We used a machine-learned model to estimate what the named method would give for every value below; these are not calculations or measurements. Some random noise has been added.

Density functional theory with ML-r2SCAN meta-GGA puts the work of adhesion (energy per area to part the interface into relaxed surfaces, leaving the impurity where the energy is lower) for the Zr(0001)-on-FeB-type TiSi(110) interface carrying 6.1 atoms of Mn per square nanometre (remark: not checked against measurements) at 3.6 J m-2.
Within ML-r²SCAN+rVV10, the work of separation (relaxed, with the impurity staying on whichever surface gives the lower energy) for a film of Na(110) on ZrO₂(210) (polar orthorhombic hafnia type) with an amount of Cl equivalent to 1.44 ML at the interface (remark: this method failed a lab check: a work of adhesion's change between two substrates) comes to about 1.5 J m-2.
In the case of W(110)/rock salt-type ZrC(110) with O at 8.0 atoms per nm² between film and substrate (remark: this method has passed no lab check, and failed one on pairs that react), the relaxed work of adhesion from ML-r²SCAN+rVV10 is 2.5 J m-2.
The work of separation (relaxed, with the impurity staying on whichever surface gives the lower energy) obtained with ML-r²SCAN+rVV10 for Rh(111) bonded to rock salt-type VN(001) with Si at a dose of 4.3e14 cm^-2 in between (remark: this method has passed no lab check, and failed one on pairs that react) is 2.0 J m-2.
In this work, the relaxed interfacial work of separation for Au(111) on MoN-terminated δ-MoN-type MoN(11-20) with C at a dose of 7.2e14 cm^-2 between them (remark: not checked against measurements) at the ML-r2SCAN meta-GGA level is 1.3 J m-2.
